Machine-learning estimates, not calculations

4H-CSi in No. 186, silicon–manganese complex (Si_C–Mnᵢ)
functional: ML-HSE06
Eb (Si_C⁺ + Mnᵢ²⁺ -> (Si_C–Mnᵢ)³⁺, energy cost of separating the pair): 1.33 eV

diamond cubic Si in Fd-3m, interstitial Cr next to interstitial vanadium (V, which isn't a vacancy)
functional: ML-predicted HSE06
Eb (neutral defects, energy cost of separating the pair): 1.11 eV

alpha-quartz O₂Si, carbon–selenium complex (CSi–SeO)
functional: ML-predicted HSE06
Eb (C_Si²⁻ + Se_O⁰ -> (C_Si–Se_O)²⁻, energy cost of separating the pair): 2.1 eV

diamond-cubic Ge in Fd-3m, As on Ge's site next to F on Ge's site
functional: estimated HSE06
Eb (EF at midgap, energy cost of separating the pair): 1.08 eV

monoclinic HfO₂, indium–rhenium complex (InHf–ReHf)
functional: ML-estimated HSE06
Eb (Fermi level at the host's own trapped hole's level, energy cost of separating the pair): 0.08 eV

romarchite (OSn), titanium–hydrogen complex (Ti_Sn–Hᵢ)
functional: estimated HSE06
Eb (Ti_Sn⁰ + Hᵢ⁺ -> (Ti_Sn–Hᵢ)⁺, energy cost of separating the pair): 0.13 eV

sapphire (Al₂O₃), beryllium–lithium complex (Be_Al–Liᵢ)
functional: surrogate HSE06
Eb (neutral defects, energy cost of separating the pair): 7.91 eV

zinc-blende BN, antimony–tantalum complex (SbB–TaB)
functional: ML-estimated HSE06
Eb (neutral defects, energy cost of separating the pair): 1.48 eV